Q: What does ML-DFT (r2SCAN) give for Ca2MnCr6Ga2Pd (space group #2)?
A: The compression modulus is 68 GPa.

Task: estimate the ML-DFT (r2SCAN) result for an isolated Sb solute atom in Nb (space group #229).
Answer: ΔH_sol (elemental solute reference) -1.06 eV